Estimated by a model fitted to DFT

With ML-r²SCAN+rVV10, we obtain for the Pm-3m HoTl(111)/Cmcm ScSi(010) interface a work of separation per unit area of 1.9 J/m². With ML-r²SCAN+rVV10, we obtain for the P4/nmm PrSF(001)/Fm-3m Na2Se(110) interface a work of separation per unit area of 0.5 J/m². With ML-r²SCAN+rVV10, we obtain for Im-3m Ir3Ge7(110) on P63/mmc Co(0001) a work of separation per unit area of 3.3 J/m². With ML-r²SCAN+rVV10, we obtain for the Im-3m Fe(100)/Fm-3m TaN(100) interface a work of separation per unit area of 3 J/m².